According to ML-r2SCAN, Lu3(ZrO3)4Cl (space group P63) has an estimated band gap of 4.44 eV.